formula; space group; functional; electron polaron mass [m_e]
CaLuCuSe3; Cmcm; ML-r2SCAN; 0.92
ordered Ba2.5Ca0.5AlO4F; Fmm2, No. 42; ML-r2SCAN; 1.80
Cs2K10Bi5Au3; P1, No. 1; ML-r²SCAN+rVV10 and r²SCAN; 0.42
Zn2GaO2(BO3); Pbam, No. 55; ML-r2SCAN; 0.45
Ra4Mg3H14; P-62m, No. 189; ML-r2SCAN; 1.19
Hf7TaO16; P1, No. 1; ML-r2SCAN; 7.2
SrCdS2; I-42d; ML-r2SCAN; 0.363
Au3Si4P4H; R3m; ML-r2SCAN; 0.212
Al4SnO7; Pmn21; ML-r2SCAN; 1.13
ZnSc2HfO6; R-3m; ML-r2SCAN; 1.59
Ba4Sr2SnGe2S12; P1; ML-r²SCAN+rVV10 and r²SCAN; 1.83
KP4N7; P-1, No. 2; ML-r2SCAN; 1.55
Rb2Ge3P3; C2/m, No. 12; ML-r²SCAN+rVV10 and r²SCAN; 0.81
Cu2InAlSe2Te2; C2; ML-r2SCAN; 0.096
LiMg(SO4)F; Pnma; ML-r2SCAN; 1.15
Mg2O3; R-3, No. 148; ML-r2SCAN; 9.4
SrMg2As2; P-3m1, No. 164; ML-r²SCAN+rVV10 and r²SCAN; 0.45
Ag2YInO4; P-3m1, No. 164; ML-r2SCAN; 0.48
La5Te2NS4; C2/m, No. 12; ML-r2SCAN; 1.25
NH4PrPO4F; Cc, No. 9; ML-r²SCAN+rVV10 and r²SCAN; 1.25
RbGe2Sb4AuO15; P-1, No. 2; ML-r²SCAN+rVV10 and r²SCAN; 0.65
CaCN2; R-3m, No. 166; ML-r2SCAN; 1.06
Cu2KAlGe2S2; P1; ML-r2SCAN; 0.47
RbSm(CO3)2; C2/c, No. 15; ML-r2SCAN; 3.39
ordered Mg0.5Cd0.5Te; I4/mmm, No. 139; ML-r2SCAN; 0.260
In4Ge3O12; P1, No. 1; ML-r2SCAN; 0.323
La2GaN3; C2/c, No. 15; ML-r2SCAN; 1.44
ordered AgGa0.5Al0.5Te2; I-4, No. 82; ML-r²SCAN+rVV10 and r²SCAN; 0.113
RbMg4Bi3; P4/mmm, No. 123; ML-r²SCAN+rVV10 and r²SCAN; 0.251
Cu2SiSeS2; Imm2, No. 44; ML-r2SCAN; 0.374
La3ScSb2O12; P-1, No. 2; ML-r2SCAN; 4.8
BaMg(PO4)F; Cc, No. 9; ML-r2SCAN; 1.01